# Machine-learning estimates for known or invented materials (not calculations)

When Mn3Hf2MoO9 (P21/m) is calculated with ML-r2SCAN+U, the volume scaling exponent of the magnetic moment is 0.1.
When Hf3Mn4Ge4 (Immm) is calculated with ML-DFT-r2SCAN, the volume scaling exponent of the magnetic moment is 1.3.
We ran ML-DFT-r2SCAN on intermetallic Pm2Ni3IrPt12 (P42/mcm, #132) (remark: 4f moments left out) and found that its volume scaling exponent of the magnetic moment is 1.9.
When FrFe2S2 (Cmcm) is calculated with ML-DFT-r2SCAN, the volume scaling exponent of the magnetic moment is 0.2.